Approximate values: calculated results with some random noise added.

As for a film of tungsten(110) on diplatinum silicide (100) (ThH2 type), the ideal work of separation (W_sep) with approximate r²SCAN+rVV10 comes out at 4.57 J m-2.
According to approximate hybrid DFT (HSE06), the association energy for neutral pair from neutral constituents (positive if bound) for the F–Mg complex (F_O–Mg_Hf) in ordered Hf0.5Zr0.5O2 (#7, ordered arrangement of the alloy atoms) (remark: the host may rearrange around Mg_Hf(0)) equals about 5.2 eV.
If approximate r²SCAN (VASP, relaxed) is used for substitutional Ga on Si site 1 (2 Ge and 2 Si neighbors) in layer 4 of the a-Ti0.50(Si,Ge)0.50/Si0.5Ge0.5 interface (sample 1), the resulting energy of segregation from the bulk is -0.01 eV.
Note that the approximate dielectric-dependent hybrid + SOC conduction band step from the first layer to the second layer for the interface of β-AlIn0.5Ga0.5O3 with β-In0.25Ga1.75O3, pseudomorphic on β-Ga2O3(001) is -0.44 eV.
Within the approximate DFT (r2SCAN) approximation, the association energy for C_O^2+ + Cu_i^+ → (C_O–Cu_i)^3+ (positive if bound) for C on O's site next to interstitial Cu in α-Al2O3 (R-3c) (remark: the host may rearrange around C_O–Cu_i(+3); a level of C_O–Cu_i may be missing) takes the value 0.98 eV.
For a vertical ZrSeS/Mo0.25W0.75Se2 heterostructure of monolayers, the conduction band step from the bottom layer to the top layer expected from approximate r²SCAN+rVV10 with HSE06 band edges is -1.39 eV.
The separation work obtained with approximate r²SCAN+rVV10 for Pnma NiSi(001) on I-42m Zr3GeO8(001) (remark: this method failed a lab check: work of separation) is about 1.4 J m-2.
For the P–C complex (P_C–C_i) in 4H-silicon carbide, we find the approximate hybrid DFT (HSE06) (2+/+) charge transition level above the VBM to be 1.23 eV.
If approximate r²SCAN (Ansatz, unrelaxed, k points: 2) is used for the phosphorus impurity replacing the silicon atom at site 1 (surrounded by 4 Si) in atomic layer 4 of sample 3 of an amorphous Ni0.50(Si,Ge)0.50 contact to Si0.5Ge0.5, the resulting n-SBH change is about -0.7 eV.
Evaluating the valence band step from the top layer to the bottom layer for a vertical tin diselenide/CdPSe3 heterostructure of monolayers (remark: this method failed a lab check: barrier for holes) with approximate r²SCAN+rVV10 with HSE06 band edges gives 0.3 eV.
The value we adopt for the approximate PBE0 (4+/3+) charge transition level above the VBM of the Al–N complex (Al_Zr–N_O) in ordered Hf0.5Zr0.5O2 (#7, ordered arrangement of the alloy atoms) (remark: the host may rearrange around Al_Zr–N_O(+4)) is 2.22 eV.
For the segregation energy per defect of a Σ9(221) grain boundary in Cu with C in hole 1 and C in hole 3 and O for its roomy atom, approximate DFT (r2SCAN) yields about -1.18 eV.
The partitioning energy (bulk In0.5Al0.5As minus bulk In0.5Ga0.5As) for Cu as an interstitial at the interface of In0.5Al0.5As on In0.5Ga0.5As(001) (1.44×10¹⁴ per cm²), according to approximate hybrid DFT (HSE06), is 0.11 eV.
The value we adopt for the approximate DFT (r2SCAN) upper bound for the barrier height of long-range 3-D migration of S migration by the interstitial mechanism in HfO2 (P21/c, monoclinic, charge +2) is about 3.1 eV.
Modelling a Ga substitutional on Al in alpha-alumina (#167) (remark: some electrons of Ga_Al(-2) may be the host's own) with approximate hybrid DFT (HSE06), one finds that the metastable (-/2-) charge transition level above the VBM is about 7.29 eV.
For a system consisting of the Al–Sc complex (Al_Hf–Sc_Hf) in ordered Hf0.5Zr0.5O2 (#7, ordered arrangement of the alloy atoms) (remark: the host may rearrange around Al_Hf–Sc_Hf(0)), the approximate hybrid DFT (HSE06) metastable (0/-) charge transition level above the VBM is about 1.36 eV.
The approximate r²SCAN+rVV10 with HSE06 band edges valence band step from the substrate to the film for a KErS2(0001)/cubic hafnium oxide (111) heterostructure (remark: 4f levels left out) is 4.58 eV.
Our approximate hybrid DFT (HSE06) estimate of the change in the band offsets of Al0.5Ga0.5As relative to GaAs for Fe replacing Al or Ga at the interface of Al0.5Ga0.5As grown on GaAs(001) (1.56×10¹⁴ cm⁻²) is 0.0 eV.
